Rough figures, taken from calculations and perturbed at random

When the nearest-neighbour pair of the N interstitial and one Sn atom in place of a host Ga atom in wurtzite GaN is calculated with approximate HSE06, the energy gain upon Sn_Ga(+1) + N_i(-1) → Sn_Ga–N_i(0) is 0.65 eV. When Nb on Hf's site next to a vacancy of O in monoclinic HfO2 (space group P21/c) is calculated with approximate HSE06, the reaction energy gain for Nb_Hf(+1) + v_O(+2) → Nb_Hf–v_O(+3) is -0.61 eV. When a nearest-neighbor pair of Ta on the Hf site and Al substituting for Zr in Hf0.5Zr0.5O2 in hafnia's polar orthorhombic form, with Hf and Zr in alternate (001) planes is calculated with approximate HSE06, the binding energy of the +1 complex is -0.05 eV. We ran approximate HSE06 on a nearest-neighbor pair of a missing carbon atom and a N_C substitution in 4H-SiC and found that its energy gain upon N_C(+1) + v_C(+1) → N_C–v_C(+2) is -0.41 eV.